Q: What does ML-r2SCAN+rVV10 give for ScInS3 (C2/m, monoclinic)?
A: The mean lattice thermal conductivity with one isotope of each element at 300 K by the Boltzmann equation in r2SCAN is 3 W/(m K).

Q: What does ML-DFT-r2SCAN give for NbPO5 (C2, monoclinic)?
A: The mean lattice thermal conductivity with one isotope of each element at 300 K by the Boltzmann equation in r2SCAN is 5 W/(m K).

Task: estimate the ML-r2SCAN+U result for NaCoRhF6 (P312, trigonal) (at 300 K).
Answer: isotopically pure lattice thermal conductivity 4 W/(m K)

Task: estimate the ML-DFT-r2SCAN result for Sr2Be7AlN7 (Pma2, orthorhombic) (at 300 K).
Answer: isotopically pure lattice thermal conductivity 13 W/(m K)

Q: What does ML-DFT-r2SCAN give for YAl2N3 (Immm, orthorhombic) (at 300 K)?
A: The isotopically pure lattice thermal conductivity is 13 W/(m K).

Task: estimate the ML-r2SCAN+rVV10 result for Mg2SiGeAs4 (I-4, tetragonal) (at 300 K).
Answer: isotopically pure lattice thermal conductivity 17 W/(m K)

Q: What does ML-DFT-r2SCAN give for Sr3CoNbO7 (Aea2) (at 300 K)?
A: The isotopically pure lattice thermal conductivity is 3 W/(m K).

Task: estimate the ML-r2SCAN+rVV10 result for Li2AgPaS4 (P2/m, monoclinic).
Answer: mean lattice thermal conductivity with one isotope of each element at 300 K by the Boltzmann equation in r2SCAN 1.3 W/(m K)

Q: What does ML-r2SCAN+rVV10 give for Nb2Cu5Bi5Te3Se5 (Pnma, orthorhombic) (temperature: 300)?
A: The mean lattice thermal conductivity with one isotope of each element at 300 K by the Boltzmann equation in r2SCAN is 1.2 W/(m K).

Q: What does ML-r2SCAN+rVV10 give for Cd2Ca2SbAsO (I4mm) (at 300 K)?
A: The isotopically pure lattice thermal conductivity is 2.2 W/(m K).

Task: estimate the ML-r2SCAN+rVV10 result for Cs4Cr2SnSiTe8 (Cc) (temperature: 300).
Answer: mean lattice thermal conductivity with one isotope of each element at 300 K by the Boltzmann equation in r2SCAN 0.26 W/(m K)

Task: estimate the ML-DFT-r2SCAN result for Ba2CuWO6 (P-1, triclinic) (at 300 K).
Answer: isotopically pure lattice thermal conductivity 2.8 W/(m K)

Task: estimate the ML-DFT-r2SCAN result for Sr3Hf2AsO9 (Pbcn, orthorhombic) (at 300 K).
Answer: isotopically pure lattice thermal conductivity 2.2 W/(m K)

Task: estimate the ML-DFT-r2SCAN result for Ag3Se5P6 (I-43m) (temperature: 300).
Answer: mean lattice thermal conductivity with one isotope of each element at 300 K by the Boltzmann equation in r2SCAN 0.4 W/(m K)

Q: What does ML-r2SCAN+rVV10 give for CsNaLi10P4 (P2_12_12, orthorhombic) (at 300 K)?
A: The isotopically pure lattice thermal conductivity is 1.6 W/(m K).

Task: estimate the ML-DFT-r2SCAN result for USiNb2O10 (P4/nmm, tetragonal) (at 300 K).
Answer: isotopically pure lattice thermal conductivity 5 W/(m K)

Q: What does ML-DFT-r2SCAN give for NaGaSi7As2 (P21/m) (temperature: 300)?
A: The mean lattice thermal conductivity with one isotope of each element at 300 K by the Boltzmann equation in r2SCAN is 6 W/(m K).

Q: What does ML-DFT-r2SCAN give for Sr3Si4As4At6Pt (P1, triclinic)?
A: The mean lattice thermal conductivity with one isotope of each element at 300 K by the Boltzmann equation in r2SCAN is 0.5 W/(m K).

Task: estimate the ML-DFT-r2SCAN result for La7ScSe4O8 (P2_1, monoclinic) (at 300 K).
Answer: isotopically pure lattice thermal conductivity 2.7 W/(m K)

Task: estimate the ML-r2SCAN+U result for LaNi2SbP2O10 (Amm2, orthorhombic) (at 300 K).
Answer: isotopically pure lattice thermal conductivity 2.4 W/(m K)

Task: estimate the ML-DFT-r2SCAN result for KNaGeF6 (Pnma, orthorhombic) (at 300 K).
Answer: isotopically pure lattice thermal conductivity 1.0 W/(m K)

Task: estimate the ML-DFT-r2SCAN result for SrAl2O4 (P2_1/c, monoclinic).
Answer: mean lattice thermal conductivity with one isotope of each element at 300 K by the Boltzmann equation in r2SCAN 2.3 W/(m K)

Task: estimate the ML-DFT-r2SCAN result for HgIn2S4 (I-4) (temperature: 300).
Answer: mean lattice thermal conductivity with one isotope of each element at 300 K by the Boltzmann equation in r2SCAN 1.8 W/(m K)

Task: estimate the ML-r2SCAN+rVV10 result for CaTe (P63/mmc).
Answer: mean lattice thermal conductivity with one isotope of each element at 300 K by the Boltzmann equation in r2SCAN 6 W/(m K)

Q: What does ML-DFT-r2SCAN give for Ta2ZnC6N12 (Pnma, orthorhombic) (at 300 K)?
A: The isotopically pure lattice thermal conductivity is 1.6 W/(m K).

Q: What does ML-r2SCAN+rVV10 give for Mg4Zn8Te3Se9 (R-3c, rhombohedral) (at 300 K)?
A: The isotopically pure lattice thermal conductivity is 5 W/(m K).

Task: estimate the ML-r2SCAN+rVV10 result for K2PdSe2 (Immm, orthorhombic) (at 300 K).
Answer: isotopically pure lattice thermal conductivity 2.9 W/(m K)

Q: What does ML-DFT-r2SCAN give for Ga7C3N3 (P6_3mc, hexagonal) (at 300 K)?
A: The isotopically pure lattice thermal conductivity is 31 W/(m K).

Task: estimate the ML-DFT-r2SCAN result for MgCdTe2 (R3m, rhombohedral) (at 300 K).
Answer: isotopically pure lattice thermal conductivity 6 W/(m K)

Q: What does ML-r2SCAN+rVV10 give for Ga4SbP3 (Amm2, orthorhombic) (at 300 K)?
A: The isotopically pure lattice thermal conductivity is 32 W/(m K).

Task: estimate the ML-DFT-r2SCAN result for Ga2AlAsTe3 (Cm, monoclinic) (temperature: 300).
Answer: mean lattice thermal conductivity with one isotope of each element at 300 K by the Boltzmann equation in r2SCAN 7 W/(m K)

Task: estimate the ML-DFT-r2SCAN result for Ba2LaInSe5 (Cmc2_1, orthorhombic) (at 300 K).
Answer: isotopically pure lattice thermal conductivity 1.4 W/(m K)